{"compound": "CoSn₂/6H-SiC (000-1) stack", "method": "ML-r²SCAN with HSE06 band edges", "remark": "this method failed a lab check", "n-SBH [eV]": 1.39}
{"compound": "Ta₄₈Si₁₅Sb", "space_group": "P1", "method": "ML-DFT-r2SCAN", "rigidity modulus [GPa]": 95}